# Predictions of a model fitted to DFT

Crystal  Space group  System  Method  Remark  Result
BiIMgSr  P-1, #2  -  ML-r2SCAN+rVV10  without LO-TO splitting  top zone-centre optical mode 246 cm-1
GaGeIr4Sr  Cmmm, #65  -  ML-r2SCAN+rVV10  -  modulus of rigidity 77 GPa
AgCu2RhSc3Si2  P-4m2, #115  -  ML-DFT (r2SCAN)  -  heat of formation -0.63 eV/atom
Mg2PdTe6  P21/c  (010) surface  ML-r2SCAN+rVV10  -  WF 4.96 eV
Ba2GeS4  Pnma  -  ML-G0W0 with spin-orbit coupling  -  estimated electronic band gap 4.05 eV
crystalline Cu on amorphous HfSiO4 with 2 O/nm² between them  -  -  ML-DFT (r2SCAN)  a learned potential made the glass  work per unit area to separate the interface without relaxation 1.13 J m⁻²
β-Al1.25In0.25Ga0.5O3/β-Al0.75Ga1.25O3 on β-Al1.5In0.5O3(010)  -  -  an ML model of a dielectric-dependent hybrid + SOC  this method failed a lab check  conduction-band edge of β-Al0.75Ga1.25O3 above that of β-Al1.25In0.25Ga0.5O3 0.05 eV
bilayer BiHF2  -  -  ML-r2SCAN+rVV10  this method failed a lab check  work of adhesion 0.467 J m⁻²
B2HfS6Sr  R-3, #148  at a temperature of 300 K  ML-DFT (r2SCAN)  -  kL (no isotope scattering) 2.13 W/m·K
NaSbO3/Ba0.5Sr0.5Zr0.75Sn0.25O3 (substrate: LSAT(001))  -  -  an ML model of a dielectric-dependent hybrid + SOC  this method failed a lab check  conduction-band edge of Ba0.5Sr0.5Zr0.75Sn0.25O3 above that of NaSbO3 2.95 eV
CoHfV2  Pmma, #51  -  ML-DFT (r2SCAN)  -  plasma energy ħω_p 3.31 eV
Al0.64Si0.23Sc0.13OxNy glass (N/(N+O) = 0.32)  -  -  ML-r2SCAN+rVV10  a learned potential made the glass  Young's modulus 163 GPa
Pd  Fm-3m  dilute Nb solute  ML-DFT (r2SCAN)  -  solution energy referenced to the solute's elemental chemical potential -2.61 eV
F5O5Rh2Yb3  Cm, #8  at a temperature of 300 K  ML-r2SCAN+rVV10  -  kL (no isotope scattering) 5.1 W/m·K
Ca2O18Sn3SrTe3  P312, #149  temperature: 300  ML-DFT (r2SCAN)  -  average LTC at 300 K excluding isotope scattering, from r2SCAN Boltzmann transport calculations 6.3 W/m·K
Ge(111) with a ScCu overlayer  -  -  ML-DFT (r2SCAN)  -  interfacial energy -1.04 J m⁻²
Na2O  R-3m, #166  -  ML-r2SCAN and r2SCAN+rVV10  -  optical permittivity ε_opt 2.81
K2Al4GeSiAs2  P3m1  -  ML-hybrid DFT (HSE06)  -  estimated electronic band gap 0.76 eV
Ga3LaMn16Ni3Ti14  Imm2, #44  -  ML-DFT (r2SCAN)  -  plasma energy ħω_p 1.47 eV
HfMgRuSn  P-6m2, #187  -  ML-DFT (r2SCAN)  -  estimated electronic band gap 0.00 eV
La2Dy4Th4Pd3Pt3  Pm-3n  -  ML-r2SCAN, quasi-harmonic to first order  -  direction-averaged linear expansion coefficient αL(300 K) computed with the r2SCAN functional 9.5 10⁻⁶/K
La2O3-PbO-ZrO2-SiO2 glass (40 mol% PbO, 11.4 mol% ZrO2 and 5.7 mol% SiO2, balance La2O3)  -  -  ML-r2SCAN+rVV10  a learned potential made the glass  per-atom formation energy -3.06 eV/atom
TiNbMo2N2  P4mm  neutral N vacancy, N-rich  ML-DFT (r2SCAN)  -  formation energy E_f 2.88 eV
CuPd(110) on SiO2(111) (α-cristobalite structure)  -  -  ML-r2SCAN+rVV10 with HSE06 band edges  -  Schottky barrier to the conduction band 5.00 eV
Cs2Nb2S6  Immm  -  ML-r2SCAN+rVV10  without LO-TO splitting  top zone-centre optical mode 455 cm-1
Ag11AlLi4  I4/mmm, #139  -  ML-DFT (r2SCAN)  -  plasma energy ħω_p 6.72 eV
I4/mmm In(101) on P-62m Pd2Ge(11-21)  -  -  ML-r2SCAN+rVV10  this method failed a lab check  interfacial work of separation 1.93 J m⁻²
Ba3Fe3Pd4  Amm2, #38  -  ML-DFT (r2SCAN)  -  estimated electronic band gap 0.00 eV
N6Si2Sr5  C2/m, #12  interstitial Sr, under the most favorable growth conditions for the defect  ML-r2SCAN with HSE06 band edges  further charges may be stable  defect formation energy E^f for a mid-gap Fermi level 2.88 eV
Ag2AlBO4  I-4, #82  -  ML-DFT (r2SCAN)  -  average LTC at 300 K excluding isotope scattering, from r2SCAN Boltzmann transport calculations 2.51 W/m·K
In0.125Al0.375Ga0.5N/Ga0.125Al0.875N (substrate: AlN(0001))  -  -  ML-HSE06 + SOC  this method failed a lab check  conduction-band edge of Al0.875Ga0.125N above that of In0.125Al0.375Ga0.5N 1.23 eV
F6H14N2O6P2S4U2  P21/c, #14  -  ML-r2SCAN+rVV10  -  compression modulus 30.0 GPa